Ca2PbF6 (space group #62) by ML-r2SCAN+rVV10 → enthalpy of formation -3.69 eV per atom
Ca6NBi2(01-15) surface (space group #164) by ML-r2SCAN → E_surf 0.51 J m⁻²